Learned estimates of DFT results for possibly hypothetical materials:

Calculations on Pnma SrY2O4(001) on P63mc CdSe(10-10) with ML-r2SCAN+rVV10 with HSE06 band edges yield a valence band lineup (SrY₂O₄ measured from CdSe) of -1.23 eV.
With ML-r2SCAN+rVV10 with HSE06 band edges, we obtain for a PtO₂(010) (Pnnm)/PbSb₂O₆(101̄1) (P3̄1m) stack a valence band lineup (PtO₂ measured from PbSb₂O₆) of 0.14 eV.
With ML-r2SCAN+rVV10 with HSE06 band edges, we obtain for a Pr₂O₂S(0001) (P3̄m1)/BN(110) (F4̄3m) stack (remark: 4f levels left out) a valence band lineup (Pr₂O₂S measured from BN) of 0.23 eV.
Calculations on Fddd RuAl2(111) on Pnma Ca2Si(001) with ML-r2SCAN+rVV10 with HSE06 band edges yield a valence band lineup (RuAl₂ measured from Ca₂Si) of 0.49 eV.